{"formula": "Ta4BTe5", "sg": "C2/m", "case": "(20-1) surface", "xc": "ML-DFT (r2SCAN)", "surface energy σ [J/m^2]": 0.14}
{"formula": "NaAg2Si2 (001) surface", "sg": "I4/mmm, no. 139", "xc": "ML-DFT (r2SCAN)", "surface energy σ [J/m^2]": 0.81}
{"formula": "SiCr10N", "sg": "P4/nmm", "case": "(001) surface", "xc": "ML-DFT (r2SCAN)", "surface energy σ [J/m^2]": 1.59}
{"formula": "La4Pt9Ga24", "sg": "C2/m", "case": "(010) surface", "xc": "ML-DFT (r2SCAN)", "surface energy σ [J/m^2]": 1.16}
{"formula": "CaCuBi (001) surface", "sg": "Pnma, no. 62", "xc": "ML-r²SCAN+rVV10", "surface energy σ [J/m^2]": 0.89}
{"formula": "VW4Tc4 (011) surface", "sg": "Fmmm, no. 69", "xc": "ML-DFT (r2SCAN)", "surface energy σ [J/m^2]": 3.31}
{"formula": "Nb2V4W5 (10-1) surface", "sg": "P-1, no. 2", "xc": "ML-DFT (r2SCAN)", "surface energy σ [J/m^2]": 3.15}
{"formula": "AgPd3 (211) surface", "sg": "Pm-3m, no. 221", "xc": "ML-DFT (r2SCAN)", "surface energy σ [J/m^2]": 1.55}
{"formula": "Mg2AlPSe2 (100) surface", "sg": "Cmc2_1, no. 36", "xc": "ML-DFT (r2SCAN)", "surface energy σ [J/m^2]": 0.47}
{"formula": "ZnGeSb2 (101) surface", "sg": "I-42d, no. 122", "xc": "ML-r²SCAN+rVV10", "surface energy σ [J/m^2]": 0.72}
{"formula": "ScCoAl2", "sg": "Cmcm", "case": "(001) surface", "xc": "ML-DFT (r2SCAN)", "surface energy σ [J/m^2]": 1.84}
{"formula": "PbY3O2N2 (01-18) surface", "sg": "R-3m, no. 166", "xc": "ML-DFT (r2SCAN)", "surface energy σ [J/m^2]": 0.91}
{"formula": "Zr3Cd", "sg": "Pm-3n", "case": "(110) surface", "xc": "ML-DFT (r2SCAN)", "surface energy σ [J/m^2]": 1.85}
{"formula": "AcSiAs2F (100) surface", "sg": "Pca2_1, no. 29", "xc": "ML-DFT (r2SCAN)", "surface energy σ [J/m^2]": 0.61}
{"formula": "TaNiAl4", "sg": "P6422", "case": "(11-23) surface", "xc": "ML-DFT (r2SCAN)", "surface energy σ [J/m^2]": 1.92}
{"formula": "Ta4Al5In15Mo6 (001) surface", "sg": "I4/mmm, no. 139", "xc": "ML-DFT (r2SCAN)", "surface energy σ [J/m^2]": 0.71}